Estimates, from a fitted model

Columns: ML-estimated c lattice parameter [Å]; ML-estimated melting point [K]; ML-estimated thermal conductivity [W/(m K)]; ML-estimated formation enthalpy [eV/atom]
Fe<sub>5</sub>Si<sub>3</sub>O<sub>12</sub>F (P6<sub>3</sub>/m, no. 176): 7.90 1616 4.90 -2.3
Yb<sub>0.96</sub>Bi<sub>2</sub>B<sub>0.04</sub>IO<sub>4</sub> (P4/mmm, no. 123): 9.60 1378 1.78 -2.0
BN<sub>2</sub>Sc<sub>2</sub> (I4/mmm, no. 139): 13.55 2347 27.3 -1.7
Cu<sub>10</sub>Si<sub>3</sub> (P6<sub>3</sub>/m, no. 176): 4.673 1190 58 -0.09
Na<sub>2</sub>NiTe<sub>2</sub> (I4/mmm, no. 139): 12.79 959 1.36 -0.66
EuBi<sub>2</sub>FO<sub>4</sub> (P4/mmm, no. 123): 9.14 1431 1.83 -2.3
AuBrO (R-3, no. 148): 8.83 646 2.16 -0.09
Ag<sub>2</sub>Rb<sub>2</sub>Se<sub>4</sub>Ti (P4<sub>2</sub>/mcm, no. 132): 13.43 1149 0.60 -1.0
Ca<sub>4</sub>Fe<sub>3</sub>Cr<sub>3</sub>CO<sub>15</sub> (P6<sub>3</sub>, no. 173): 8.85 1744 3.72 -2.5
P6/mmm CdAu2: 4.019 1068 121 -0.14
H<sub>14</sub>Pb<sub>21</sub>Cl<sub>16</sub>O<sub>20</sub> (R32, no. 155): 9.50 730 0.82 -1.2
Sr<sub>2</sub>MgReN<sub>6</sub> (I4/m, no. 87): 8.40 1508 4.00 -0.68
KNdO<sub>2</sub> (R-3m, no. 166): 19.28 2127 4.05 -2.9
Si<sub>0.609</sub>Ge<sub>0.261</sub>Mn<sub>0.05</sub>F<sub>0.08</sub>Te (R3m, no. 160): 15.01 792 1.19 -0.27
BaB<sub>2</sub>Co<sub>2</sub>C (I4/mmm, no. 139): 9.85 1616 16.1 -0.25